Surrogate-model predictions (not first-principles results):

Calculations on Cr2Sn (#140) with ML-r²SCAN yield an elastic constant C13 of 39 GPa.
Calculations on O4Pd2V (#2) with ML-r²SCAN yield a transport spin polarisation of 0 %.
Calculations on CsPd6S7 (#121) with ML-r²SCAN yield an interband ε_2 at 5 eV of 4.63.
Calculations on Ag2Al2S3Te (#5) with ML-r²SCAN yield a band-gap shift per unit pressure of 42 meV/GPa.